crystal	symmetry	theory	result
Ba<sub>7</sub>SrNb<sub>8</sub>O<sub>28</sub>	#8	ML-r2SCAN, quasi-harmonic to first order	α<sub>V</sub>/3 at room temperature (r2SCAN) 11.2 ×10⁻⁶ K⁻¹
Ge<sub>5</sub>Zn	#12	ML-r2SCAN, quasi-harmonic to first order	α<sub>V</sub>/3 at room temperature (r2SCAN) 7.9 ×10⁻⁶ K⁻¹
CaCrCoB7	P3m1	ML-r2SCAN, quasi-harmonic to first order	α<sub>V</sub>/3 at room temperature (r2SCAN) 6.3 ×10⁻⁶ K⁻¹
CrNi	P4/mmm	ML-r2SCAN, quasi-harmonic to first order	α<sub>V</sub>/3 at room temperature (r2SCAN) 12.0 ×10⁻⁶ K⁻¹
ReNBr<sub>2</sub>	#44	ML-DFT-r2SCAN	average linear thermal expansion coefficient at room temperature 13.9 ×10⁻⁶ K⁻¹
LaRh3PtB	P6/mmm	ML-r2SCAN, quasi-harmonic to first order	α<sub>V</sub>/3 at room temperature (r2SCAN) 9.4 ×10⁻⁶ K⁻¹
HfAl<sub>3</sub>Mo<sub>2</sub>W<sub>6</sub>	#123	ML-r2SCAN, quasi-harmonic to first order	α<sub>V</sub>/3 at room temperature (r2SCAN) 5.9 ×10⁻⁶ K⁻¹
Y<sub>8</sub>Ni	#139	ML-r2SCAN, quasi-harmonic to first order	α<sub>V</sub>/3 at room temperature (r2SCAN) 10.9 ×10⁻⁶ K⁻¹